Q: What does ML-r2SCAN meta-GGA give for a crystalline Ta3HfN4 gate on amorphous HfO2, with 4.5 O/nm² at the interface (remark: a learned potential made the glass)?
A: The unrelaxed work of separation is 4.91 J/m².

Task: estimate the ML-r2SCAN meta-GGA result for a Ba3Pt gate on amorphous HfSiO4 (remark: a learned potential made the glass).
Answer: unrelaxed work of separation 2.17 J/m²

Q: What does ML-r2SCAN meta-GGA give for a TiY gate on amorphous SiO2 (remark: a learned potential made the glass)?
A: The unrelaxed work of separation is 3.22 J/m².

Q: What does ML-r2SCAN meta-GGA give for a largely disordered NiZr gate on amorphous SiO2 (remark: a learned potential made the glass)?
A: The unrelaxed work of separation is 2.96 J/m².

Task: estimate the ML-r2SCAN meta-GGA result for crystalline MoWC2 on amorphous ZrO2 (remark: a learned potential made the glass).
Answer: unrelaxed work of separation 1.54 J/m²

Task: estimate the ML-r2SCAN meta-GGA result for an Y3Cd gate on amorphous Al2O3, with 4.5 O/nm² at the interface (remark: a learned potential made the glass).
Answer: unrelaxed work of separation 3.42 J/m²

Task: estimate the ML-r2SCAN meta-GGA result for a crystalline AlTaN2 gate on amorphous Al2O3, with 2 O/nm² at the interface (remark: a learned potential made the glass).
Answer: unrelaxed work of separation 2.92 J/m²

Task: estimate the ML-r2SCAN meta-GGA result for a crystalline PdNi gate on amorphous Al2O3 (remark: a learned potential made the glass).
Answer: unrelaxed work of separation 1.17 J/m²

Task: estimate the ML-r2SCAN meta-GGA result for a largely disordered NiY gate on amorphous ZrO2 (remark: a learned potential made the glass).
Answer: unrelaxed work of separation 4.44 J/m²

Task: estimate the ML-r2SCAN meta-GGA result for a RhRu gate on amorphous HfO2 (remark: a learned potential made the glass).
Answer: unrelaxed work of separation 1.89 J/m²

Q: What does ML-r2SCAN meta-GGA give for a CoNi gate on amorphous ZrO2 (remark: a learned potential made the glass)?
A: The unrelaxed work of separation is 1.94 J/m².

Task: estimate the ML-r2SCAN meta-GGA result for a largely disordered Al gate on amorphous ZrO2 (remark: a learned potential made the glass).
Answer: unrelaxed work of separation 2.26 J/m²

Task: estimate the ML-r2SCAN meta-GGA result for a Pt3Ag gate on amorphous HfO2, with 2 O/nm² at the interface (remark: a learned potential made the glass).
Answer: unrelaxed work of separation 1.99 J/m²

Task: estimate the ML-r2SCAN meta-GGA result for a Mo3Si gate on amorphous Al2O3 (remark: a learned potential made the glass).
Answer: unrelaxed work of separation 1.62 J/m²

Task: estimate the ML-r2SCAN meta-GGA result for a crystalline CrN gate on amorphous HfO2, with 4.5 O/nm² at the interface (remark: a learned potential made the glass).
Answer: unrelaxed work of separation 3.44 J/m²

Q: What does ML-r2SCAN meta-GGA give for crystalline VC on amorphous Al2O3 with 7 O/nm² between them (remark: a learned potential made the glass)?
A: The unrelaxed work of separation is 2.36 J/m².

Q: What does ML-r2SCAN meta-GGA give for an OsSb gate on amorphous SiO2 (remark: a learned potential made the glass)?
A: The unrelaxed work of separation is 0.04 J/m².

Q: What does ML-r2SCAN meta-GGA give for a Ca3Ir gate on amorphous HfO2, with 7 O/nm² at the interface (remark: a learned potential made the glass)?
A: The unrelaxed work of separation is 2.97 J/m².

Task: estimate the ML-r2SCAN meta-GGA result for an Al3Zn gate on amorphous HfO2 (remark: a learned potential made the glass).
Answer: unrelaxed work of separation 2.03 J/m²

Task: estimate the ML-r2SCAN meta-GGA result for a Zr3Mo gate on amorphous ZrO2, with 4.5 O/nm² at the interface (remark: a learned potential made the glass).
Answer: unrelaxed work of separation 3.76 J/m²

Task: estimate the ML-r2SCAN meta-GGA result for a crystalline BiPt gate on amorphous HfSiO4 (remark: a learned potential made the glass).
Answer: unrelaxed work of separation 0.23 J/m²

Task: estimate the ML-r2SCAN meta-GGA result for a SiW gate on amorphous SiO2 (remark: a learned potential made the glass).
Answer: unrelaxed work of separation 0.47 J/m²

Task: estimate the ML-r2SCAN meta-GGA result for crystalline ScSbC2 on amorphous Al2O3 with 7 O/nm² between them (remark: a learned potential made the glass).
Answer: unrelaxed work of separation 2.13 J/m²

Q: What does ML-r2SCAN meta-GGA give for a Sn3Bi gate on amorphous SiO2 (remark: a learned potential made the glass)?
A: The unrelaxed work of separation is 0.04 J/m².